Properties predicted by machine learning for materials that may not exist (not first-principles results)

ML-r2SCAN run on BaScAlTiO6 [P21/c] finished: mean lattice thermal conductivity with one isotope of each element at 300 K by the Boltzmann equation in r2SCAN = 3.19 W/(m K)
ML-r2SCAN run on C6H8K2O8 [P21/c], at 300 K finished: isotopically pure lattice thermal conductivity = 1.22 W/(m K)
ML-r²SCAN+rVV10 run on CsBeP [P63/mmc], temperature: 300 finished: mean lattice thermal conductivity with one isotope of each element at 300 K by the Boltzmann equation in r2SCAN = 9.5 W/(m K)
ML-r²SCAN+rVV10 run on MgZn3Te4 [P-43m] finished: mean lattice thermal conductivity with one isotope of each element at 300 K by the Boltzmann equation in r2SCAN = 13.0 W/(m K)
ML-r2SCAN run on Cs2Ga2O(BO3)2 [P21/c], at 300 K finished: isotopically pure lattice thermal conductivity = 0.90 W/(m K)
ML-r2SCAN run on SrAg2SiSe2S2 [C2], temperature: 300 finished: mean lattice thermal conductivity with one isotope of each element at 300 K by the Boltzmann equation in r2SCAN = 0.62 W/(m K)
ML-r2SCAN run on Ti4Sn14IrTaO40 [P-1], at 300 K finished: isotopically pure lattice thermal conductivity = 14.1 W/(m K)
ML-r2SCAN run on KLaCr2O8 [P21/c], temperature: 300 finished: mean lattice thermal conductivity with one isotope of each element at 300 K by the Boltzmann equation in r2SCAN = 0.89 W/(m K)
ML-r²SCAN+rVV10 run on CaCuSbS3 [Pmn21], at 300 K finished: isotopically pure lattice thermal conductivity = 1.12 W/(m K)
ML-r2SCAN run on Ra2As2O5 [P21/c], at 300 K finished: isotopically pure lattice thermal conductivity = 1.13 W/(m K)
ML-r²SCAN+U run on TaCd2O6 [P1], at 300 K finished: isotopically pure lattice thermal conductivity = 2.56 W/(m K)
ML-r²SCAN+rVV10 run on PdSe2O5 [C2/c], at 300 K finished: isotopically pure lattice thermal conductivity = 3.5 W/(m K)
ML-r2SCAN run on CoGaP3Se8 [R3m], at 300 K finished: isotopically pure lattice thermal conductivity = 1.41 W/(m K)
ML-r2SCAN run on RuGaTe [P21/c], at 300 K finished: isotopically pure lattice thermal conductivity = 9.0 W/(m K)
ML-r2SCAN run on CsNbSe3 [C2/m], at 300 K finished: isotopically pure lattice thermal conductivity = 0.69 W/(m K)
ML-r²SCAN+rVV10 run on K2GaAs2 [Pnma], temperature: 300 finished: mean lattice thermal conductivity with one isotope of each element at 300 K by the Boltzmann equation in r2SCAN = 0.69 W/(m K)
ML-r2SCAN run on RaZrGe2O7 [C2], at 300 K finished: isotopically pure lattice thermal conductivity = 3.5 W/(m K)
ML-r2SCAN run on Mg29SnO29 [Cmmm], at 300 K finished: isotopically pure lattice thermal conductivity = 13.2 W/(m K)
ML-r2SCAN run on Sr6MgRu2O12 [Pmn21], at 300 K finished: isotopically pure lattice thermal conductivity = 2.53 W/(m K)
ML-r²SCAN+U+rVV10 run on Tl3LiMnCl6 [R-3c], at 300 K finished: isotopically pure lattice thermal conductivity = 0.55 W/(m K)
ML-r2SCAN run on Mg2Co3CrS8 [R-3m], temperature: 300 finished: mean lattice thermal conductivity with one isotope of each element at 300 K by the Boltzmann equation in r2SCAN = 20.2 W/(m K)
ML-r2SCAN run on Cs2LiAlAs4P2 [Cmc21], at 300 K finished: isotopically pure lattice thermal conductivity = 1.00 W/(m K)
ML-r²SCAN+U run on V2W3O3F16 [P-3m1], at 300 K finished: isotopically pure lattice thermal conductivity = 2.31 W/(m K)
ML-r²SCAN+rVV10 run on Cd4InAsSeS3 [I212121], at 300 K finished: isotopically pure lattice thermal conductivity = 5.5 W/(m K)
ML-r2SCAN run on Sr5CaSnGe2 [I422], at 300 K finished: isotopically pure lattice thermal conductivity = 0.95 W/(m K)
ML-r2SCAN run on La2Cu2O5 [C2/m], at 300 K finished: isotopically pure lattice thermal conductivity = 4.9 W/(m K)
ML-r²SCAN+rVV10 run on Y4Mn2Sn2Te5Se5 [P63/mmc], at 300 K finished: isotopically pure lattice thermal conductivity = 0.99 W/(m K)
ML-r2SCAN run on Ca2CN [P63/mmc], at 300 K finished: isotopically pure lattice thermal conductivity = 7.0 W/(m K)
ML-r2SCAN run on Ca2Ga2O5 [R3m] finished: mean lattice thermal conductivity with one isotope of each element at 300 K by the Boltzmann equation in r2SCAN = 3.8 W/(m K)
ML-r2SCAN run on MgCdTeS [P3m1] finished: mean lattice thermal conductivity with one isotope of each element at 300 K by the Boltzmann equation in r2SCAN = 7.5 W/(m K)
ML-r2SCAN run on chalcopyrite BeGeAs2, at 300 K finished: isotopically pure lattice thermal conductivity = 54 W/(m K)
ML-r²SCAN+rVV10 run on copper germanium telluride [Cmc21], temperature: 300 finished: mean lattice thermal conductivity with one isotope of each element at 300 K by the Boltzmann equation in r2SCAN = 7.3 W/(m K)